# A fitted model's guesses for real and hypothetical materials

Rb$_2$PtS$_2$(001) with a Be(0001) overlayer was studied in ML-r²SCAN+rVV10 (remark: this method failed a lab check), where its work of separation equals 0.5 J/m².

SrBi$_2$Ta$_2$O$_9$(110) with a Ni$_3$N(0001) overlayer was studied in ML-r²SCAN+rVV10 (remark: this method failed a lab check), where its work of separation equals 1.5 J/m².

Within ML-r²SCAN+rVV10, tetragonal PbTiO$_3$(100) with a La$_2$O$_2$Se(01-11) overlayer (remark: this method failed a lab check) is found to have a work of separation of 1.5 J/m².

SnS(100) with an AlP(100) overlayer was studied in ML-r²SCAN+rVV10 (remark: this method failed a lab check), where its work of separation equals 0.9 J/m².

Pmmn Ag3Sn(100) on P63/mmc Sm(0001) was studied in ML-r²SCAN+rVV10 (remark: this method failed a lab check), where its work of separation equals 2.4 J/m².

Within ML-r²SCAN+rVV10, P4/mmm CuAu(101) on Fm-3m GeTe(100) (remark: this method failed a lab check) is found to have a work of separation of 1.3 J/m².

CdCN$_2$(01-12) with a Be(0001) overlayer was studied in ML-r²SCAN+rVV10 (remark: this method failed a lab check), where its work of separation equals 1.0 J/m².

LiC(011) with a ZnAs(100) overlayer was studied in ML-r²SCAN+rVV10 (remark: this method failed a lab check), where its work of separation equals 0.4 J/m².

Pna21 MgSiN2(010) on I-42d MgGeP2(110) was studied in ML-r²SCAN+rVV10 (remark: this method failed a lab check), where its work of separation equals 1.4 J/m².

Within ML-r²SCAN+rVV10, Cr$_2$AlC(0001) with a Li(110) overlayer (remark: this method failed a lab check) is found to have a work of separation of 2.3 J/m².

Ca$_4$P$_2$O(110) with a NbGe$_2$(0001) overlayer was studied in ML-r²SCAN+rVV10 (remark: this method failed a lab check), where its work of separation equals 1.2 J/m².

Pd$_7$Se$_4$(110) with a NbRu(101) overlayer was studied in ML-r²SCAN+rVV10 (remark: this method failed a lab check), where its work of separation equals 3.5 J/m².

Within ML-r²SCAN+rVV10, F-43m AlSb(110) on I-42d CuInSe2(101) (remark: this method failed a lab check) is found to have a work of separation of 0.8 J/m².

Ir$_2$P(110) with a CaMg$_2$N$_2$(0001) overlayer was studied in ML-r²SCAN+rVV10 (remark: this method failed a lab check), where its work of separation equals 1.8 J/m².

Within ML-r²SCAN+rVV10, rhombohedral Al$_2$O$_3$(0001) with a LaS(100) overlayer (remark: this method failed a lab check) is found to have a work of separation of 1.4 J/m².

Within ML-r²SCAN+rVV10, Ta(110) with a Gd$_2$BiO$_2$(103) overlayer (remark: this method failed a lab check) is found to have a work of separation of 2.2 J/m².

Ca$_2$SnO$_4$(010) with a TiAl(110) overlayer was studied in ML-r²SCAN+rVV10 (remark: this method failed a lab check), where its work of separation equals 3.1 J/m².

Within ML-r²SCAN+rVV10, MgO(100) with a HfTe$_3$(001) overlayer (remark: this method failed a lab check) is found to have a work of separation of 0.4 J/m².

Within ML-r²SCAN+rVV10, R-3 Mo3Te4(10-11) on Fd-3m Si(111), fit 3 (remark: this method failed a lab check) is found to have a work of separation of 1.4 J/m².

Within ML-r²SCAN+rVV10, MgO(100) with an InBi(001) overlayer (remark: this method failed a lab check) is found to have a work of separation of 0.3 J/m².

Fm-3m Pt(110) on Fm-3m TaN(100), fit 2 was studied in ML-r²SCAN+rVV10 (remark: this method failed a lab check), where its work of separation equals 4.0 J/m².

LaCuO$_2$(01-12) with a PrScO$_3$(001) overlayer was studied in ML-r²SCAN+rVV10 (remark: this method failed a lab check), where its work of separation equals 1.4 J/m².

cubic ZnS(111)A with a Ba$_4$Ta$_2$O$_9$(0001) overlayer, lattice match 2 was studied in ML-r²SCAN+rVV10 (remark: this method failed a lab check), where its work of separation equals 0.9 J/m².

Within ML-r²SCAN+rVV10, LaTe(100) with a CdTe(110) overlayer (remark: this method failed a lab check) is found to have a work of separation of 0.9 J/m².

Within ML-r²SCAN+rVV10, NaAlF$_4$(010) with a Ti$_5$Si$_3$(0001) overlayer (remark: this method failed a lab check) is found to have a work of separation of 0.7 J/m².

BiOCl(001) with a SrSn$_2$As$_2$(0001) overlayer was studied in ML-r²SCAN+rVV10 (remark: this method failed a lab check), where its work of separation equals 0.3 J/m².

Within ML-r²SCAN+rVV10, Cd$_2$GeAs$_4$(001) with a WSi$_2$(101) overlayer (remark: this method failed a lab check) is found to have a work of separation of 1.4 J/m².

Within ML-r²SCAN+rVV10, Pd$_3$P$_2$S$_8$(0001) with a WS$_2$(0001) overlayer (remark: this method failed a lab check) is found to have a work of separation of 0.2 J/m².

CaO(100) with a Dy(10-10) overlayer was studied in ML-r²SCAN+rVV10 (remark: this method failed a lab check), where its work of separation equals 1.0 J/m².

La$_2$SiO$_5$(010) with an Al$_4$C$_3$(0001) overlayer was studied in ML-r²SCAN+rVV10 (remark: this method failed a lab check), where its work of separation equals 0.9 J/m².

NbTe$_4$(100) with a cubic GeTe(111) overlayer was studied in ML-r²SCAN+rVV10 (remark: this method failed a lab check), where its work of separation equals 0.5 J/m².

Within ML-r²SCAN+rVV10, CuInS$_2$(103) with an OsSb$_2$(010) overlayer (remark: this method failed a lab check) is found to have a work of separation of 1.1 J/m².